These calculated values have been blurred a little, so none is exact.

For a (10-12) grain boundary in Ru with C in hole 3 and S for its tight atom, the approximate HSE06 (Ansatz, on a learned potential's structure, mesh ang: 24) mean segregation energy ΔE_seg per point defect is about -1.2 eV.
The approximate LDA (Quantum ESPRESSO, on a learned potential's structure) data give the mean segregation energy ΔE_seg per point defect for the molybdenum Σ5(210) boundary with an interstitial sulfur impurity at site #1 as about -2.26 eV.
Going by approximate r2SCAN (Ansatz, on a learned potential's structure, mesh ang: 32), the mean segregation energy ΔE_seg per point defect for the Mo Σ13(320) GB (structure 2) with one C interstitial at site 1 should be -2.57 eV.
The approximate r2SCAN (VASP, on a learned potential's structure, cutoff ev: 450, mesh ang: 32, semicore: True) functional places the mean segregation energy ΔE_seg per point defect for a Σ7 twist (0001) grain boundary in Ru with O in hole 1 and S for its roomy atom at about -1.69 eV.
Note on the Σ5(310) GB of W (3-fold cell) interstitially co-doped with Si at position 2 and C at position 3: mean segregation energy ΔE_seg per point defect with approximate r2SCAN is about -1.49 eV.
Evaluating the mean segregation energy ΔE_seg per point defect for a (112̄3) GB in Ru interstitially doped with S at positions 2 and 3 with approximate r2SCAN gives about -2.46 eV.
Result for the Ru (112̄2) grain boundary with S at interstitial site 1, approximate LDA (VASP, on a learned potential's structure) level, mean segregation energy ΔE_seg per point defect: -0.5 eV.
Q: What is the approximate r2SCAN mean segregation energy ΔE_seg per point defect for a Σ = 9 (221) grain boundary in Ir with solute Si in interstitial void 1? A: -1.21 eV.
System: a (20-21) grain boundary in Ru with O in hole 1 and B in hole 3 and O for its roomy atom; functional: approximate r2SCAN (Ansatz, relaxing); mean segregation energy ΔE_seg per point defect: about -1.43 eV.
Using approximate r2SCAN, we find that the mean segregation energy ΔE_seg per point defect for a Σ17(530) grain boundary in Cu with C in hole 2 and C for its roomy atom is about -0.94 eV.
Next is a Σ5(210) grain boundary in Cu with a vacancy at the loose site in a 2-fold supercell, where approximate r2SCAN puts the mean segregation energy ΔE_seg per point defect at about -0.3 eV.
Modelling the Cu Σ3(110) twist GB containing a monovacancy on the large-volume site with approximate r2SCAN (VASP, on a learned potential's structure, grain ang: 13.5, mesh ang: 32, relaxed ang: 10), one finds that the mean segregation energy ΔE_seg per point defect is about -0.26 eV.
In approximate r2SCAN (Ansatz, relaxing), the mean segregation energy ΔE_seg per point defect associated with a Σ3(112) grain boundary in W with C in hole 1 is -1.16 eV.
